Machine-learning estimates, not calculations

| crystal | symmetry | case | method | remark | result |
|---|---|---|---|---|---|
| GeO2 | P42/mnm | In migration by the vacancy mechanism, rutile, on Ge's site, paired with a vacancy of Ge, charge -5 | ML-estimated DFT-HSE06 | - | migration barrier 2.51 eV |
| cubic boron arsenide | - | Be_B-Hf_B associate | ML-predicted DFT-HSE06 | - | binding energy E_b (neutral defects, > 0 is attractive) 2.34 eV |
| 2H-WSe2 | P63/mmc | B on W's site next to Ca on W's site | ML-DFT-HSE06 | - | binding energy E_b ((B_W-Ca_W)^{1-} formed from B_W^{1-} + Ca_W^{0}, > 0 is attractive) 1.29 eV |
| wurtzite beryllium oxide | - | Br_O-F_O associate | ML-DFT-HSE06 | shallow levels aren't counted | ε(2+/0) − E_v 6.67 eV |
| bixbyite indium(III) oxide | Ia-3 | P_O-Li_i associate | ML-DFT-HSE06 | shallow levels aren't counted | E_c − ε(4+/2+) 1.24 eV |
| beta-gallium(III) oxide | - | Ca_Ga-Cr_i associate | surrogate DFT-HSE06 | shallow levels aren't counted | ε(3+/2+) − E_v 0.22 eV |
| α-aluminum oxide | - | I_O-Ti_Al associate | ML-DFT-HSE06 | - | binding energy E_b (neutral defects, > 0 is attractive) 2.62 eV |
| HfZrO4 | Pc | Be on Zr's site next to Ca on Hf's site, an ordered alloy | ML-DFT-HSE06 | - | binding energy E_b (E_F at midgap, > 0 is attractive) -0.28 eV |
| alpha-quartz silica | P3221 | Se_O-Li_i associate | ML-DFT-HSE06 | - | binding energy E_b (neutral defects, > 0 is attractive) 0.48 eV |
| HfO2 | Pca21 | Cd on Hf's site next to interstitial O | ML-estimated DFT-HSE06 | shallow levels aren't counted | ε(2+/0) − E_v 0.84 eV |
| tetragonal zirconium dioxide | P42/nmc | migration of the N_O–V_O pair, +1 charge state | estimated DFT-r2SCAN | - | migration barrier 1.13 eV |
| zinc blende boron nitride | - | P_N-Na_i associate | surrogate DFT-HSE06 | shallow levels aren't counted | ε(1+/0) − E_v 5.43 eV |
| zinc-blende AlAs | F-43m | vacancy of As next to interstitial O | ML-DFT-HSE06 | shallow levels aren't counted | ε(1+/0) − E_v 1.35 eV |
| germanium (Ge) | - | Ag_Ge-O_i associate | estimated DFT-HSE06 | - | binding energy E_b ((Ag_Ge-O_i)^{1-} formed from Ag_Ge^{1-} + O_i^{0}, > 0 is attractive) 0.41 eV |
| SiC | F-43m | Au migration by the interstitial mechanism, 3C, charge -1 | ML-predicted DFT-HSE06 | - | migration barrier 1.83 eV |
| wurtzite AlN | P63mc | O on N's site next to interstitial Cl | ML-predicted DFT-HSE06 | shallow levels aren't counted | ε(1+/0) − E_v 2.14 eV |